NiZr₃Pt₄ in #146
functional: ML-DFT-r2SCAN
interband ε2 (1.25 eV): 30.8

Ti₃Re₂Sn in #44
functional: ML-DFT-r2SCAN
interband ε2 (1.25 eV): 30.7

BaY2Mn2O7 in P42/mnm
functional: ML-r2SCAN+U
interband ε2 (1.25 eV): 3.64

Mn₃Fe₄Po₂Ge₃ in #11
functional: ML-DFT-r2SCAN
interband ε2 (1.25 eV): 23.3